Surrogate-model predictions

Within surrogate HSE06 hybrid DFT, nitrogen in an interstitial position adjacent to a fluorine-on-oxygen substitution (N_i–F_O) in quartz (silica) (P3_221) is found to have a pair binding energy (F_O^{-1} + N_i^{-1} ⇌ (F_O-N_i)^{-2}, positive = bound) of -0.2 eV.
Within ML-predicted HSE06 hybrid DFT, a titanium-on-yttrium substitution adjacent to a fluorine-on-oxygen substitution (Ti_Y–F_O) in cubic yttrium oxide is found to have a pair binding energy (F_O^{+1} + Ti_Y^{-1} ⇌ (F_O-Ti_Y)^{0}, positive = bound) of 0.7 eV.